Neural-network predictions for possibly hypothetical materials (not calculations)

non-crystalline Ta-W-O (cation ratio Ta:W = 75:25)
functional: ML-r²SCAN+rVV10
remark: a learned potential made the glass
formation energy: -2.80 eV/atom

a-Hf-Ta (24 at.% Ta, balance Hf)
functional: ML-r2SCAN meta-GGA
remark: a learned potential made the glass
formation energy: 0.18 eV/atom

non-crystalline Al-Si-Zr-O (cation ratio Al:Si:Zr = 72:18:10)
functional: ML-r²SCAN+rVV10
remark: a learned potential made the glass
formation energy: -3.21 eV/atom

non-crystalline Ga$_{21.4}$Zr$_{13.5}$Al$_{4.8}$O$_{48.2}$N$_{12.1}$
functional: ML-r²SCAN+rVV10
remark: a learned potential made the glass
formation energy: -2.40 eV/atom

non-crystalline Te-Ge-As (34 at.% Ge and 13 at.% As, balance Te)
functional: ML-r²SCAN+rVV10
remark: a learned potential made the glass
formation energy: 0.07 eV/atom

non-crystalline Ge-Ca-Zn-O (cation ratio Ge:Ca:Zn = 71:22:7)
functional: ML-r²SCAN+rVV10
remark: a learned potential made the glass
formation energy: -2.03 eV/atom

amorphous Sn44Sr41Se15 oxide
functional: ML-r²SCAN+rVV10
remark: a learned potential made the glass
formation energy: -2.23 eV/atom

amorphous Si34In12Te54
functional: ML-r²SCAN+rVV10
remark: a learned potential made the glass
formation energy: -0.03 eV/atom

non-crystalline Hf-Ti-Si-La-O (cation ratio Hf:Ti:Si:La = 57:15:15:13)
functional: ML-r²SCAN+rVV10
remark: a learned potential made the glass
formation energy: -3.57 eV/atom

non-crystalline B:H (27 at.% H, 2.692 g/cm3)
functional: ML-r²SCAN+rVV10
remark: a learned potential made the glass
formation energy: 0.24 eV/atom

a-Ti-Ga-B (25 at.% Ga and 19 at.% B, balance Ti)
functional: ML-r2SCAN meta-GGA
remark: a learned potential made the glass
formation energy: -0.32 eV/atom

a-Zr-B-Hf (19 at.% B and 17 at.% Hf, balance Zr)
functional: ML-r2SCAN meta-GGA
remark: a learned potential made the glass
formation energy: -0.07 eV/atom